Approximate values: calculated results with some random noise added.

Method: approximate r²SCAN; property: grain boundary segregation energy per defect; structure: a Σ7(123) copper grain boundary containing an interstitial oxygen impurity at site 2; value: about -0.99 eV.
The value we adopt for the approximate r²SCAN upper limit of the migration energy for three-dimensional diffusion of vacancy-mediated N diffusion on the O sublattice in β-Ga2O3 (C2/m, q = -1) is 4.1 eV.
The approximate r²SCAN functional places the binding energy of the complex ((Ga_{Si}-H_{i})′′ formed from Ga_{Si}′ + H_{i}′, energy cost of separating the pair) for the Ga–H complex (Ga_{Si}–H_{i}) in 4H-SiC at -0.5 eV.
The table lists the approximate r2SCAN+rVV10 unrelaxed separation energy per unit area for monolayer ZrSe2 on CoSi2(110) as 0.78 J/m².
Next is the Cd–H complex (Cd_{Ga}–H_{i}) in GaN, where approximate HSE puts the binding energy of the complex (neutral pair from neutral constituents, energy cost of separating the pair) at about 4.00 eV.
In the case of sample 10 of the contact of amorphous Ti0.50Si0.50 on silicon with Si replaced by B at plane 2, site 2 (4 Si neighbours), the electron barrier height shift from approximate r2SCAN (Ansatz, unrelaxed, k points: 4) is 0.3 eV.
We report the approximate HSE06+SOC electron barrier height shift for substitutional B on Si site 1 (2 Ge and 2 Si neighbors) in layer 4 of the a-Ti0.50(Si,Ge)0.50/Si0.5Ge0.5 interface (sample 1) as 0.88 eV.
If you need the three-dimensional migration energy for Fe migration by the interstitial mechanism in Ge (Fd-3m, diamond-cubic, charge +1, unpaired electrons: 3) (remark: The search reached its limit of time before it had tried every likely hop, so a lower path is likelier than usual), approximate r²SCAN gives 1.3 eV.
With approximate HSE, the metastable (3+/4+) CTL above the VBM for the O–S complex (O_{C}–S_{C}) in 4H-SiC (remark: O_C–S_C(+4) may not be converged) is 1.14 eV.
The predicted E_c(Al0.3125Ga0.6875P) - E_c(AlAs0.1875P0.8125) for the AlAsP (P content 81.25%)–AlGaP (Al content 31.25%) heterointerface grown on GaP(001), using approximate HSE06+SOC, is 0.2 eV.
Q: What is the approximate r²SCAN segregation energy relative to bulk silicon for Cu in an interfacial interstitial site of the Si-on-Si0.75Ge0.25(001) heterostructure (0.83×10¹⁴ per cm²) (remark: the alloy is an ordered stand-in)? A: about -0.04 eV.
